Source of all values: a machine-learned model estimating the named method's output, not calculations or measurements. Some random noise has been added.

ML-predicted HSE06 hybrid DFT incremental interstitial binding energy for the Al interstitial added to a complex of one vacancy and four Te on adjoining lattice sites in diamond-cubic Ge (Fd-3m, No. 227) (remark: all defects neutral): 1.37 eV.
ML-predicted HSE06 hybrid DFT cumulative binding energy for a cluster of one B and three Zn substituted next to a vacancy in diamond cubic Si (Fd-3m) (remark: all defects neutral): 5.6 eV.
Based on ML-predicted HSE06 hybrid DFT, the binding energy (positive if they attract) (between neutral defects) for the B–Mo complex (B_i–Mo_i) in diamond cubic Si (Fd-3m, No. 227) is estimated at 1.97 eV.
For a Pdᵢ-O_Si pair in zinc blende Si₀.₅Ge₀.₅ (F-43m, an ordered alloy), the complex binding energy for neutral pair from neutral constituents (energy cost of separating the pair) expected from ML-predicted HSE06 hybrid DFT is 1.6 eV.
If ML-predicted HSE06 hybrid DFT is used for the Au_i defect trapped by a vacant site bordered by three Mg in substitutional positions in germanium, the resulting interstitial binding energy (relative to the existing neutral cluster and a distant neutral interstitial, positive if bound) is about 3.0 eV.
For reference, the ML-predicted HSE06 hybrid DFT association energy (positive means attraction) for neutral pair from neutral constituents for a substitutional O atom neighboring a substitutional Sr atom in diamond-cubic germanium (Fd$\bar{3}$m, No. 227) is 3.22 eV.
Result for Cr_i-Ag_i in diamond cubic Si (Fd-3m), ML-predicted HSE06 hybrid DFT level, association energy (neutral defects, > 0 is attractive): 1.0 eV.
For reference, the ML-predicted HSE06 hybrid DFT association energy (neutral defects, energy released on pairing) for a defect pair of a substitutional calcium atom and interstitial chlorine in elemental silicon-I is 2.3 eV.
The ML-predicted HSE06 hybrid DFT result for the binding energy of the complex (positive if bound) for neutral pair from neutral constituents of vanadium on Ge's site next to interstitial Al in diamond-cubic Ge (Fd-3m) is about 1.8 eV.
The value we adopt for the ML-predicted HSE06 hybrid DFT binding energy (positive if they attract) (between neutral defects) of substitutional yttrium paired with a zinc interstitial defect (Y_Si–Znᵢ) in diamond cubic silicon (Fd3̄m, no. 227) is 2.4 eV.
For Mn on Ge's site next to interstitial vanadium in diamond-cubic Ge (Fd-3m), the binding energy of the complex (isolated defects minus complex) for neutral pair from neutral constituents expected from ML-predicted HSE06 hybrid DFT is 3.1 eV.
